{"formula": "Y3Pd2FIn3", "sg": "P-62m", "xc": "ML-r2SCAN meta-GGA", "volume-specific absorption cross-section σ_abs/V of a small sphere in H₂O (400–700 nm) [μm²/μm³]": 18.2}
{"formula": "Pd2CoSe6", "sg": "C2/m, #12", "xc": "ML-r²SCAN+rVV10", "lowest plasmon frequency [eV]": 20.2}
{"formula": "In3Mg2Sr3", "sg": "Cmcm, #63", "xc": "ML-r2SCAN meta-GGA", "root mean square (RMS) electron velocity on the Fermi surface [×10⁵ m/s]": 3.87}
{"formula": "WFeCu2O4", "sg": "P-3m1, #164", "xc": "ML-r²SCAN+U", "elastic constant C33 [GPa]": 396}
{"formula": "Y5Ag2Sn4Ge2Pd", "sg": "C2/m, #12", "xc": "ML-r2SCAN meta-GGA", "volume-specific absorption cross-section σ_abs/V of a small sphere in H₂O (700–1350 nm) [μm²/μm³]": 5.38}
{"formula": "CaIn6Sn5", "sg": "Immm", "xc": "ML-r2SCAN meta-GGA", "E-modulus [GPa]": 22.6}
{"formula": "tetragonal YSi2 (101)/cubic GaN (110) contact", "xc": "ML-r²SCAN+rVV10 with HSE06 band edges", "remark": "this method failed a lab check", "p-type Schottky barrier height [eV]": 2.27}
{"formula": "Pt3Cu3Zn2Ta", "sg": "C2/m, #12", "xc": "ML-r2SCAN meta-GGA", "R at λ = 650 nm [%]": 58.1}